Output of a DFT surrogate.

ML-r2SCAN gives a-Al2O3 with a crystalline Ta3MoN4 metal gate (remark: a learned potential made the glass) an unrelaxed work of adhesion of 1.06 J m⁻².

ML-r2SCAN predicts that a-Al2O3 with a GaBe metal gate (remark: a learned potential made the glass) has an unrelaxed work of adhesion of 1.60 J m⁻².

ML-r2SCAN predicts that a-HfSiO4 with an Ag3Zn metal gate, with 2 O/nm² at the interface (remark: a learned potential made the glass) has an unrelaxed work of adhesion of 1.33 J m⁻².

ML-r2SCAN predicts that a-HfO2 with a BiMo metal gate (remark: a learned potential made the glass) has an unrelaxed work of adhesion of 0.22 J m⁻².

ML-r2SCAN gives a-Al2O3 with a crystalline Ti3Ag metal gate (remark: a learned potential made the glass) an unrelaxed work of adhesion of 3.49 J m⁻².

ML-r2SCAN gives a-HfO2 with a largely disordered Be3Ni metal gate, with 4.5 O/nm² at the interface (remark: a learned potential made the glass) an unrelaxed work of adhesion of 3.88 J m⁻².

ML-r2SCAN gives a-HfO2 with an Os3Al metal gate (remark: a learned potential made the glass) an unrelaxed work of adhesion of 2.65 J m⁻².

ML-r2SCAN gives a-HfO2 with a crystalline Sc3Al metal gate, with 4.5 O/nm² at the interface (remark: a learned potential made the glass) an unrelaxed work of adhesion of 3.89 J m⁻².

ML-r2SCAN predicts that crystalline Hf3AlC4 on amorphous Al2O3 (remark: a learned potential made the glass) has an unrelaxed work of adhesion of 3.04 J m⁻².

ML-r2SCAN predicts that a-HfO2 with a CoSc metal gate (remark: a learned potential made the glass) has an unrelaxed work of adhesion of 3.63 J m⁻².

ML-r2SCAN predicts that a-HfO2 with a crystalline Cu3Ta metal gate (remark: a learned potential made the glass) has an unrelaxed work of adhesion of 2.65 J m⁻².

ML-r2SCAN gives a-Al2O3 with a crystalline CrMo metal gate (remark: a learned potential made the glass) an unrelaxed work of adhesion of 2.53 J m⁻².

ML-r2SCAN gives a-ZrO2 with a largely disordered PbTa metal gate (remark: a learned potential made the glass) an unrelaxed work of adhesion of 1.12 J m⁻².

ML-r2SCAN gives a-ZrO2 with an In3Lu metal gate (remark: a learned potential made the glass) an unrelaxed work of adhesion of 1.81 J m⁻².

ML-r2SCAN predicts that a-HfO2 with a crystalline Hf3AlC4 metal gate (remark: a learned potential made the glass) has an unrelaxed work of adhesion of 3.23 J m⁻².

ML-r2SCAN gives W3Cd on amorphous HfO2 (remark: a learned potential made the glass) an unrelaxed work of adhesion of 1.32 J m⁻².

ML-r2SCAN gives NbTa on amorphous HfSiO4 with 7 O/nm² between them (remark: a learned potential made the glass) an unrelaxed work of adhesion of 1.65 J m⁻².

ML-r2SCAN predicts that a-ZrO2 with a Pb3Nb metal gate, with 4.5 O/nm² at the interface (remark: a learned potential made the glass) has an unrelaxed work of adhesion of 2.25 J m⁻².

ML-r2SCAN predicts that a-SiO2 with a FeNb metal gate (remark: a learned potential made the glass) has an unrelaxed work of adhesion of 1.98 J m⁻².

ML-r2SCAN predicts that a-HfO2 with a crystalline Cr3Hf metal gate (remark: a learned potential made the glass) has an unrelaxed work of adhesion of 3.85 J m⁻².

ML-r2SCAN predicts that HfSr on amorphous Al2O3 (remark: a learned potential made the glass) has an unrelaxed work of adhesion of 2.47 J m⁻².

ML-r2SCAN gives a-HfO2 with a Ta3Au metal gate (remark: a learned potential made the glass) an unrelaxed work of adhesion of 2.59 J m⁻².

ML-r2SCAN predicts that a-HfO2 with a Sc3Ti metal gate (remark: a learned potential made the glass) has an unrelaxed work of adhesion of 4.35 J m⁻².

ML-r2SCAN predicts that La3Ru on amorphous SiO2 (remark: a learned potential made the glass) has an unrelaxed work of adhesion of 2.50 J m⁻².